compound & symmetry & method & ε(0) \\
\hline
Ba$_{2}$CoTeO$_{6}$ & No. 14 & ML-r2SCAN+U and HSE06 & 16.4 \\
PbGe$_{7}$O$_{16}$ & No. 146 & ML-r²SCAN & 8.9 \\
SrB12H12 & P31c & ML-r²SCAN & 4.62 \\
promethium oxide & No. 164 & ML-r²SCAN & 20.0 \\
Ag$_{2}$ZnSiO$_{4}$ & No. 7 & ML-HSE & 9.1 \\
La$_{2}$CuPtO$_{6}$ & No. 65 & ML-r²SCAN & 18.8 \\
KZr2(PO4)3 & R-3c & ML-r²SCAN & 9.9 \\
Mg$_{4}$V$_{3}$SbS$_{10}$ & No. 146 & ML-r2SCAN and r2SCAN+rVV10 & 16.6 \\
BeGaAlO4 & Pnma & ML-r2SCAN and HSE06 & 10.2 \\
Ba$_{3}$Pb$_{6}$Te$_{2}$Se$_{7}$ & No. 162 & ML-r2SCAN and r2SCAN+rVV10 & 68 \\
Sr$_{3}$ScInSb$_{4}$ & No. 31 & ML-r2SCAN and r2SCAN+rVV10 & 15.7 \\
PtV2O6 & Pm & ML-r2SCAN+U and HSE06 & 16.9 \\